Estimates, from a fitted model

# ML-estimated band gap [electronvolts]; ML-estimated thermal conductivity λ [W/m·K]
EuCdSnSe₄: 1.93 0.91
Fddd K₂CrCuS₄: 1.47 1.44
Ba₁.₄MnTl₀.₆Se₃: 1.67 0.70
NiCuO₂: 1.72 10.9
IrYb₆Se₈: 1.19 1.10
SrLi₂GeO₄: 5.73 3.54
MgCdC4(SN)4: 4.10 2.16
EuSc(FeO₃)₂: 1.80 4.52
BaSnHgSe₄: 2.21 0.52
KCd₄Ga₅S₁₂: 2.94 1.67
CAs3N4Cl7: 4.00 1.20
Mn₂.₇Zn₀.₃O₄: 2.26 4.22
Li₂ZnSiS₄: 3.96 3.76
CaMgGeSe₄: 2.21 1.22
Al2GaSb3: 1.35 16.3
Cd₀.₈₈Zn₀.₁₂Te: 1.59 2.47
K4W2Cl9.5Br0.5O: 1.52 0.83
Cs₂CdGe₃O₁.₂S₆.₈: 3.29 0.66
Ba₁.₇₆₄H₂.₅₂₉I₀.₉₆Br₀.₀₄: 3.06 1.67
K₂NbAgSe₄: 2.15 0.79
Dy₃InSe₆: 1.68 0.92
Fe₂B₀.₉₂Bi₀.₀₈P₃O₁₂: 3.32 4.32
CuPtRhO4: 0.76 5.2
Cd₃AsS₄Br: 2.54 0.78